Machine-learning estimates, not calculations

{"formula": "CuAu(101)/Ru(10-10)", "xc": "ML-r2SCAN+rVV10", "work per unit area to separate the interface into two free surfaces [J/m2]": 3.68}
{"formula": "CuSe2(010)/ZrSi2(021)", "xc": "ML-r2SCAN+rVV10", "work per unit area to separate the interface into two free surfaces [J/m2]": 1.17}
{"formula": "TmTl(100)/PbSe(100)", "xc": "ML-r2SCAN+rVV10", "remark": "this method failed a lab check: work of separation", "work per unit area to separate the interface into two free surfaces [J/m2]": 1.87}
{"formula": "P63/mmc CaIn2P2(0001) on P-3m1 La2O3(01-11)", "xc": "ML-r2SCAN+rVV10", "work per unit area to separate the interface into two free surfaces [J/m2]": 1.33}
{"formula": "Ti2GaN(0001)/LaNi2(110)", "xc": "ML-r2SCAN+rVV10", "work per unit area to separate the interface into two free surfaces [J/m2]": 3.93}
{"formula": "CuAl2(110)/BaGeF6(11-20)", "xc": "ML-r2SCAN+rVV10", "remark": "this method failed a lab check: work of separation", "work per unit area to separate the interface into two free surfaces [J/m2]": 0.57}
{"formula": "Ni5Ge3(100)/cubic C(111)", "xc": "ML-r2SCAN+rVV10", "remark": "this method failed a lab check: work of separation", "work per unit area to separate the interface into two free surfaces [J/m2]": 4.65}
{"formula": "TaB2(10-12)/V(110)", "xc": "ML-r2SCAN+rVV10", "work per unit area to separate the interface into two free surfaces [J/m2]": 5.81}
{"formula": "Pm-3m HoTl(111) on P42/mnm RuO2(100)", "xc": "ML-r2SCAN+rVV10", "work per unit area to separate the interface into two free surfaces [J/m2]": 4.8}
{"formula": "PtCoO2(0001)/CoGe(100)", "xc": "ML-r2SCAN+rVV10", "work per unit area to separate the interface into two free surfaces [J/m2]": 4.8}
{"formula": "R3m NiS(10-11) on Fm-3m NaBr(100)", "xc": "ML-r2SCAN+rVV10", "remark": "this method failed a lab check: work of separation", "work per unit area to separate the interface into two free surfaces [J/m2]": 0.25}
{"formula": "Pt(111) coating on TaC(110) (rock salt type)", "xc": "ML-r2SCAN+rVV10", "remark": "this method has passed no lab check, and failed one on pairs that react", "reversible work per unit area to separate the interface into two free surfaces [J/m2]": 5.29}
{"formula": "Rh(100)/MgPd(110)", "xc": "ML-r2SCAN+rVV10", "work per unit area to separate the interface into two free surfaces [J/m2]": 3.9}
{"formula": "CoPt(100)/PtSi(100)", "xc": "ML-r2SCAN+rVV10", "work per unit area to separate the interface into two free surfaces [J/m2]": 3.92}
{"formula": "CuAu3(110)/MoN(10-10)", "xc": "ML-r2SCAN+rVV10", "work per unit area to separate the interface into two free surfaces [J/m2]": 2.85}
{"formula": "HfRu(100)/Rh(100)", "xc": "ML-r2SCAN+rVV10", "work per unit area to separate the interface into two free surfaces [J/m2]": 5.88}